Surrogate-model predictions for known or invented materials (not calculations):

crystal & method & remark & E-modulus [GPa] \\
\hline
amorphous H$_{0.35}$N$_{0.35}$Mn$_{0.3}$ (2.618 g/cm3) & ML-r2SCAN+rVV10 & a learned potential made the glass & 199 \\
amorphous S$_{0.5}$Se$_{0.31}$Al$_{0.19}$ & ML-r2SCAN+rVV10 & a learned potential made the glass & 17.8 \\
amorphous aluminum boron tungsten oxynitride (Al$_{0.58}$B$_{0.24}$W$_{0.18}$O$_{0.708}$N$_{0.708}$) & ML-r2SCAN+rVV10 & a learned potential made the glass & 151 \\
amorphous Te$_{0.88}$Ge$_{0.06}$In$_{0.06}$ & ML-r2SCAN+rVV10 & a learned potential made the glass & 20.0 \\
amorphous Y$_{0.54}$Si$_{0.46}$O$_{1.73}$ & ML-r2SCAN+rVV10 & a learned potential made the glass & 96 \\
amorphous Si32Te40S28 & ML-r2SCAN+rVV10 & a learned potential made the glass & 14.5 \\
amorphous Ti$_{0.39}$Zr$_{0.35}$La$_{0.26}$O$_{1.87}$ & ML-r2SCAN+rVV10 & a learned potential made the glass & 112 \\
amorphous Nb$_{0.96}$Ge$_{0.04}$O$_x$ & ML-r2SCAN+rVV10 & a learned potential made the glass & 63 \\
amorphous Ti$_{0.47}$S$_{0.29}$Se$_{0.24}$ & ML-r2SCAN+rVV10 & a learned potential made the glass & 85 \\
amorphous Hf$_{0.59}$Al$_{0.26}$Ti$_{0.15}$O$_{1.87}$ & ML-r2SCAN+rVV10 & a learned potential made the glass & 149 \\
amorphous germanium-phosphorus (90 at.% Ge and 10 at.% P, 2.694 g/cm3) & ML-r2SCAN+rVV10 & a learned potential made the glass & 109 \\
amorphous Ta$_{0.41}$Si$_{0.36}$Ge$_{0.23}$ & ML-r2SCAN+rVV10 & a learned potential made the glass & 153 \\
amorphous silicon-nitrogen (87 at.% Si and 13 at.% N, 2.385 g/cm3) & ML-r2SCAN+rVV10 & a learned potential made the glass & 127 \\
amorphous Te$_{0.43}$Al$_{0.3}$Ge$_{0.18}$Si$_{0.09}$O$_{1.85}$ & ML-r2SCAN+rVV10 & a learned potential made the glass & 60 \\
amorphous Zn64W28Ge8 oxide & ML-r2SCAN+rVV10 & a learned potential made the glass & 62 \\
a-C$_{48}$H$_{30}$Si$_{22}$ (2.226 g/cc) & ML-r2SCAN+rVV10 & a learned potential made the glass & 162 \\
amorphous As$_{0.66}$Ge$_{0.34}$ & ML-r2SCAN+rVV10 & a learned potential made the glass & 43.3 \\
amorphous silicon-nitrogen (94 at.% Si and 6 at.% N, 2.395 g/cm3) & ML-r2SCAN+rVV10 & a learned potential made the glass & 122 \\
amorphous Fe$_{0.76}$Si$_{0.15}$Hf$_{0.09}$ & ML-DFT-r2SCAN & a learned potential made the glass; the modulus is about 15% above a fully relaxed glass's & 146 \\
amorphous Ga$_{0.36}$Ge$_{0.33}$Se$_{0.31}$ & ML-r2SCAN+rVV10 & a learned potential made the glass & 66 \\
amorphous Mo63Si37 oxide & ML-r2SCAN+rVV10 & a learned potential made the glass & 43.8 \\
amorphous P$_{0.62}$Si$_{0.21}$Sc$_{0.17}$O$_{2.23}$ & ML-r2SCAN+rVV10 & a learned potential made the glass & 58 \\
amorphous Co$_{0.79}$B$_{0.11}$W$_{0.1}$ & ML-DFT-r2SCAN & a learned potential made the glass; the modulus is about 15% above a fully relaxed glass's & 176 \\
amorphous Ni$_{0.4}$Li$_{0.39}$Pt$_{0.21}$ & ML-DFT-r2SCAN & a learned potential made the glass; the modulus is about 15% above a fully relaxed glass's & 75 \\